Approximate values from a learned model for real and hypothetical materials (not first-principles results).

AgSbS (space group P2/c), temperature: 300 by ML-r2SCAN meta-GGA -> average lattice thermal conductivity κL at 300 K without isotope scattering (Boltzmann transport equation, r2SCAN) 0.68 W/mK
Fm-3m NbC(100) on Fd-3m Si(111) by ML-r²SCAN+rVV10 with HSE06 band edges (remark: this method failed a lab check) -> n-SBH 0.64 eV